compound  space group  system  functional  surface energy σ [J/m2]
CaCu5P2  I-42d, No. 122  (110) surface plane  ML-DFT-r2SCAN  1.05